Within ML-r2SCAN+rVV10 with HSE06 band edges, I4_1/amd BaCu2O2(100)/P6_3/mmc BN(0001) is found to have a valence offset (film less substrate) of 2.69 eV. Pm-3m RbCaF3(110)/Pnnm FeSe2(010) was studied in ML-r2SCAN+rVV10 with HSE06 band edges, where its valence offset (film less substrate) equals -5.12 eV.